Machine-learning estimates, not calculations

[ML-predicted r2SCAN+rVV10] TaB(111) (Cmcm) with a Ti3AlC(100) (Pm-3m) overlayer: ideal work of separation (W_sep) = 4.1 J m-2
[ML-predicted r2SCAN+rVV10] YCo5(10-10) (P6/mmm) with a Fe2B(001) (I4/mcm) overlayer: ideal work of separation (W_sep) = 4.47 J m-2
[ML-predicted r2SCAN+rVV10] I-43d Y2C3(100) on Pm-3m AuZn(100): ideal work of separation (W_sep) = 2.29 J m-2
[ML-predicted r2SCAN+rVV10] Ti3B4(001) (Immm) with a NiAl(110) (Pm-3m) overlayer: ideal work of separation (W_sep) = 3.1 J m-2
[ML-predicted r2SCAN+rVV10] P42/mnm MoO2(101) on R-3m BaGeF6(01-12) (remark: this method failed a lab check: work of separation): ideal work of separation (W_sep) = 1.05 J m-2
[ML-predicted r2SCAN+rVV10] Cu3VS4(110) (P-43m) with an IrSb3(110) (Im-3) overlayer: ideal work of separation (W_sep) = 1.18 J m-2
[ML-predicted r2SCAN+rVV10] CaSnO3(001) (Pnma) with a Pd20Te7(01-12) (R-3) overlayer (remark: this method failed a lab check: work of separation): ideal work of separation (W_sep) = 1.04 J m-2
[ML-predicted r2SCAN+rVV10] MoN(11-20) (P63mc) with a Pt3Ge(101) (I4/mcm) overlayer: ideal work of separation (W_sep) = 3.3 J m-2
[ML-predicted r2SCAN+rVV10] Y2MoO6(010) (C2/c) with a Pd4Se(001) (P-421c) overlayer (remark: this method failed a lab check: work of separation): ideal work of separation (W_sep) = 1.41 J m-2
[ML-predicted r2SCAN+rVV10] TiSb2(112) (I4/mcm) with a CrB(021) (Cmcm) overlayer: ideal work of separation (W_sep) = 3.76 J m-2
[ML-predicted r2SCAN+rVV10] ScPt3(110) (Pm-3m) with an AuZn(100) (Pm-3m) overlayer: ideal work of separation (W_sep) = 3.97 J m-2
[ML-predicted r2SCAN+rVV10] Fm-3m K2SiF6(110) on Fm-3m NaCl(110): ideal work of separation (W_sep) = 0.43 J m-2